formula	space group	case	functional	remark	result
LaTi5Ga3(0001) slab	P63/mcm, No. 193	-	ML-DFT-r2SCAN	-	work function 3.01 eV
Zn2P2S	I-4m2, No. 119	neutral sulfur monovacancy, at the S-rich extreme	ML-r²SCAN+D4	-	defect formation energy 3.51 eV
ZrSi/AlGaN2(0001)	-	-	ML-r²SCAN with HSE06 band edges	this method failed a lab check	electron barrier 1.42 eV
KYHgTe3	Cmcm, No. 63	-	ML-r²SCAN+rVV10	-	mean lattice thermal conductivity with one isotope of each element at 300 K by the Boltzmann equation in r2SCAN 0.74 W/(m K)
BaS(100)/Ca3WO6(001)	-	-	ML-r²SCAN+rVV10 with HSE06 band edges	-	valence offset (film less substrate) 1.59 eV
ZnBe2Se3	Cc, No. 9	nitrogen at the selenium position, at the chemical potential limit most favorable to the defect	ML-r²SCAN with HSE06 band edges	further charges may be stable	formation energy with Fermi level in mid gap 1.24 eV
Al2GaSi3S9(-111) slab	P1, No. 1	-	ML-r²SCAN+rVV10	-	surface energy 0.37 J/m²
Ba4Ru3TaO12	R-3m, No. 166	niobium at the oxygen position	ML-DFT-HSE06	further charges may be stable	transition level above valence band (0/-1) 1.12 eV
AgScS2	Pna21, No. 33	at 300 kelvin	ML-DFT-r2SCAN	-	isotopically pure lattice thermal conductivity 0.73 W/(m K)
Sr2Al2O5	Ima2, No. 46	selenium at the oxygen position	ML-DFT-HSE06	further charges may be stable	transition level above valence band (+1/0) 0.91 eV
Ta5B6 on 4H-SiC(000-1)	-	-	ML-r²SCAN with HSE06 band edges	this method failed a lab check	electron barrier 1.03 eV
Na2YbMoO4(AsO4)	Ibca, No. 73	-	ML-DFT-r2SCAN	-	hole mass 25.9 m_e